# A fitted model's guesses for real and hypothetical materials

Within ML-HSE06, Bi$_8$MgGe$_7$O$_{20}$ in P3m1 is found to have a predicted band gap of 1.62 eV.

Within ML-HSE06, Re2O4Cl5 in P63/mmc is found to have a predicted band gap of 1.79 eV.

TaGe$_9$ in P-31m was studied in ML-HSE06, where its predicted band gap equals 0.00 eV.

Within ML-HSE06, Ra2LaFeO6 in Fm-3m is found to have a predicted band gap of 2.40 eV.

HoAgS$_2$ in R-3m was studied in an ML model of an optimally tuned hybrid with spin-orbit coupling (remark: 4f levels left out), where its predicted band gap equals 3.38 eV.

Within ML-HSE06, Mg$_2$HfSn$_2$Se$_8$ in C2/m is found to have a predicted band gap of 0.87 eV.

basic copper iodate in Pnma was studied in ML-HSE06, where its predicted band gap equals 3.85 eV.

Pt$_{31}$AuC$_{48}$ in Cm was studied in ML-HSE06, where its predicted band gap equals 0.00 eV.

Zr$_5$O$_6$S$_4$ in I4/mmm was studied in ML-HSE06, where its predicted band gap equals 1.97 eV.

TaTiFe$_6$Ni$_3$Pd$_{19}$ in P-6m2 was studied in ML-HSE06, where its predicted band gap equals 0.00 eV.

Within ML-HSE06, C$_4$H$_2$CdN$_2$O$_2$ in C2/c is found to have a predicted band gap of 4.00 eV.

Within ML-HSE06, Ba5Li6Np3Cr2F34 in C2 is found to have a predicted band gap of 3.27 eV.

K2Ca3RuCl10 in No. 67 was studied in ML-G0W0 with spin-orbit coupling, where its predicted band gap equals 4.40 eV.

Cs$_4$TeS in I-4m2 was studied in ML-HSE06, where its predicted band gap equals 2.53 eV.

Within ML-HSE06, K$_3$YBi$_2$S$_6$ in C2/m is found to have a predicted band gap of 2.94 eV.

C$_{13}$H$_{14}$N$_4$O$_5$ in P-1 was studied in ML-HSE06, where its predicted band gap equals 2.92 eV.

In2ThI4Br2 in No. 44 was studied in ML-HSE06, where its predicted band gap equals 3.00 eV.

Ca$_2$YScP$_4$ in P2/m was studied in ML-HSE06, where its predicted band gap equals 0.00 eV.

Within ML-HSE06, PbSm6HfO12 in R-3 (remark: 4f levels left out) is found to have a predicted band gap of 4.12 eV.

Tl$_2$TeWSeO$_{10}$ in C2/m was studied in ML-HSE06, where its predicted band gap equals 3.56 eV.

Rh$_3$ScSnSe$_2$ in R-3m was studied in ML-HSE06, where its predicted band gap equals 0.00 eV.

BaAgScTeS$_2$ in Cmcm was studied in ML-HSE06, where its predicted band gap equals 1.24 eV.

SrMgTiO$_4$ in P1 was studied in ML-HSE06, where its predicted band gap equals 4.71 eV.

InGaI$_6$Br$_{12}$ in P-1 was studied in ML-HSE06, where its predicted band gap equals 2.15 eV.